# Learned estimates of DFT results for materials that may not exist (not first-principles results)

ML-r²SCAN with HSE06 band edges run on Se₄Ti₃V in P-43m, No. 215, Tb on the Ti site (remark: further charges may be stable; 4f levels left out) finished: (+/0) CTL above the VBM = 0.55 eV
ML-HSE06 run on Y₂Th₄SnSe₁₂ in P-31m, Se_Y defect (remark: further charges may be stable) finished: (+/0) CTL above the VBM = 0.50 eV
ML-r²SCAN with HSE06 band edges run on Rb₃WH₇ in Fmm2, V_Rb defect (remark: further charges may be stable) finished: (+/0) CTL above the VBM = 0.75 eV
ML-r²SCAN with HSE06 band edges run on NaZnAsO₄ in P2₁/c, Naᵢ defect (remark: further charges may be stable) finished: (+/0) CTL above the VBM = 4.47 eV